Ir(001)/ζ-Fe2N-type Mo2C(110)
functional: ML-r2SCAN+rVV10
remark: this method failed a lab check
work of interfacial separation per unit area: 5.22 J m-2

Be(0001)/rock salt-type TiC(110)
functional: ML-r2SCAN+rVV10
remark: this method failed a lab check
work of interfacial separation per unit area: 4.07 J m-2

CuZn(110)/rock salt-type KCl(001)
functional: ML-r2SCAN+rVV10
remark: this method failed a lab check
work of interfacial separation per unit area: 0.29 J m-2

Cu(001) on Ti-ended CaTiO3(010) (orthorhombic perovskite structure)
functional: ML-r2SCAN+rVV10
remark: this method failed a lab check
work of interfacial separation per unit area: 1.24 J m-2

Ni(111) on NaCl(001) (rock salt structure)
functional: ML-r2SCAN+rVV10
remark: this method failed a lab check
work of interfacial separation per unit area: 0.47 J m-2

Sb(0001)/monoclinic tungsten trioxide-type WO3(−101)
functional: ML-r2SCAN+rVV10
remark: this method failed a lab check
work of interfacial separation per unit area: 0.35 J m-2

K(110)/Co2Si-type Ni2Si(101)
functional: ML-r2SCAN+rVV10
remark: this method failed a lab check
work of interfacial separation per unit area: 1.29 J m-2

CuAu(101)/Sc-terminated aluminium diboride-type ScB2(11−21)
functional: ML-r2SCAN+rVV10
remark: this method failed a lab check
work of interfacial separation per unit area: 2.48 J m-2

V(110)/fluorite-type NiSi2(110)
functional: ML-r2SCAN+rVV10
remark: this method failed a lab check
work of interfacial separation per unit area: 4.38 J m-2

Zn(0001) on CaO(110) (rock salt structure)
functional: ML-r2SCAN+rVV10
remark: this method failed a lab check
work of interfacial separation per unit area: 1.39 J m-2

Fe(110)/rock salt-type BaO(001)
functional: ML-r2SCAN+rVV10
remark: this method failed a lab check
work of interfacial separation per unit area: 1.09 J m-2

Al(001) on Mo2N(001) (anti-anatase structure)
functional: ML-r2SCAN+rVV10
remark: this method failed a lab check
work of interfacial separation per unit area: 2.88 J m-2